Neural-network predictions (not first-principles results).

crystal	space group	case	functional	remark	result
Fr2Tm2ZnHgSe3S3	#2	-	ML-r2SCAN+rVV10	-	formation energy -1.56 eV/atom
2H-AgAlO2(10-10) with a cubic Ca3SnO(100) overlayer, coincidence cell 2	-	-	ML-r2SCAN+rVV10 with HSE06 band edges	-	valence offset (film less substrate) 3.23 eV
Cu2HgGeTe2S2	C2	-	ML-GW (G₀W₀@r2SCAN)	-	estimated band gap 0.32 eV
scheelite-type SrZnF4(101) on a monoclinic ZnSiO3(110) substrate	-	-	ML-r2SCAN+rVV10	this method failed a lab check	work of separation 1.24 J/m²
Po10H17AuCuBr6S	#2	-	ML-r2SCAN+rVV10	-	formation energy -0.12 eV/atom
CoGa3/N-terminated diamond(100) metal-semiconductor junction	-	-	ML-r2SCAN with HSE06 band edges	this method failed a lab check	electron barrier 3.31 eV
SrYGaO4	#62	-	ML-r²SCAN	-	electronic permittivity 3.44
LaSc2MgPd4	R-3m	-	ML-r²SCAN	-	estimated band gap 0.00 eV
Co2Mn2O7	#12	-	ML-r²SCAN	-	shear modulus 63 GPa
BaAg2S2	I41/amd	-	ML-r²SCAN	-	mean lattice thermal conductivity with one isotope of each element at 300 K by the Boltzmann equation in r2SCAN 1.30 W/(m K)
Ni(111) coating on LaInO3(010)	-	-	ML-r2SCAN+rVV10	this method failed a lab check	work of separation 2.31 J/m²
MgNiP4O12	#15	-	ML-r2SCAN+U and HSE06	-	electronic permittivity 2.55
V3Pt/6H-SiC(0001) metal-semiconductor junction	-	-	ML-r2SCAN with HSE06 band edges	this method failed a lab check	electron barrier 0.82 eV
RaSr3Zr4O12	#123	-	ML-r²SCAN	-	electronic permittivity by r2SCAN 4.30
Cs7Rb8NaCa16P16	#99	-	ML-r2SCAN+rVV10, quasi-harmonic to first order	-	mean linear thermal expansion at 300 K by r2SCAN 18.1 10⁻⁶/K
PrAgAs2	P4/nmm	-	ML-r2SCAN+rVV10	4f levels left out	estimated band gap 0.00 eV
junction between Si0.5Ge0.5 and Al0.4375Ga0.5625As, strained to Si (110)	-	-	ML-HSE06 with spin–orbit coupling	this method failed a lab check	electron barrier from the first layer into the second 0.14 eV
I41/amd TaBO4(110) on R-3m RbLuO2(10-14)	-	-	ML-r2SCAN+rVV10 with HSE06 band edges	-	valence offset (film less substrate) -1.85 eV
junction between β-Al1.5In0.5O3 and β-Ga2O3, strained to β-AlIn0.25Ga0.75O3 (010)	-	-	an ML model of a dielectric-dependent hybrid with spin–orbit coupling	this method failed a lab check	electron barrier from the first layer into the second -0.81 eV
NaY2HfTlSe5	#129	-	ML-r2SCAN+rVV10	-	bulk modulus 58 GPa
Zr9Mn2AlCu6	I4	(001) surface	an ML model of the study of adsorption in HSE06+D4 (starting from r2SCAN's structures)	-	adsorption energy of CO by HSE06+D4 -3.37 eV
gallium monophosphide (100)	#216	-	an ML model of the study of adsorption in HSE06+D4 (starting from r2SCAN+rVV10's structures)	-	adsorption energy of O by HSE06+D4 0.56 eV
Ca3AlAs3	Pnma	Ti on Al's site	ML-HSE	further charges may be stable	transition level above valence band (0/-1) 1.19 eV
LuVGa4O8	#12	-	ML-r2SCAN+U	-	estimated band gap 1.34 eV
ScGdAl2O6 (10-1)	#11	-	ML-r²SCAN	-	ionization potential 6.42 eV
Au4Bi3 (0001)	#166	-	ML-r²SCAN	-	work function 4.28 eV
amorphous gallium phosphorus oxide (Ga0.64P0.36O1.86)	-	-	ML-r2SCAN+rVV10	a learned potential made the glass	density 3.81 g/cm³
Ba2Ir2In	I422	-	ML-r²SCAN	-	formation energy -0.26 eV/atom
ScSb	Fm-3m	-	ML-r2SCAN+rVV10	-	mean linear thermal expansion at 300 K 10.6 ppm/K
SrAg2GeS4	#12	-	ML-r2SCAN+rVV10	-	formation energy -0.84 eV/atom
CsScF4 (001)	#5	-	ML-r²SCAN	-	surface energy 0.23 J/m2
In0.4375Al0.5625As0.75P0.25/In0.0625Ga0.9375As0.875P0.125 on GaAs(001)	-	-	ML-HSE06 with spin–orbit coupling	this method failed a lab check	electron barrier from the first layer into the second -0.24 eV